Estimates, from a fitted model

Columns: ML-estimated Debye temperature [K]; ML-estimated hardness [gigapascals]; ML-estimated melting point [K]; ML-estimated bulk modulus [GPa]
YTi5Ge2 is 410 8.0 1900 110
Zr0.1Ta0.9 is 250 2.12 2900 180
Cmcm BaYCuS3 is 290 2.86 1600 58
SrCa2Sb2 is 220 2.02 1600 33
Li4SrAs2 is 390 3.68 1400 39
TmP2Ru3 is 370 9.1 2000 210
LaTlZn is 220 2.28 1200 55
BaAl3Pt is 290 5.2 1500 70
Pbcm PrCrP3 is 400 6.6 1500 110
F2 is 160 0.52 78 4.0
LaCu5 is 270 3.66 1200 90
Nb0.78Ta0.22 is 260 1.10 2600 170
CsMg2O2 is 350 5.1 1600 59
PrNiIn is 220 3.67 1300 76
LuSiNi2 is 360 7.9 1700 140
NdNi0.72Bi1.07Sb1.07 is 210 2.77 1400 77
Cu2ZnSn0.61Ge0.39S4 is 320 3.44 1300 75
Li8Y7Ge10 is 380 4.80 1600 68
Er2CuAl4O10 is 590 13.7 1900 180
Na7CoP4 is 320 2.76 1000 32
Pr4Ir2O is 180 4.35 1400 90
I4/mmm CeAg4Rh2 is 240 3.24 1300 120
Ni3Ge4S2 is 350 5.0 1000 110
Nb4.77O0.24Te3.76 is 250 4.35 1800 90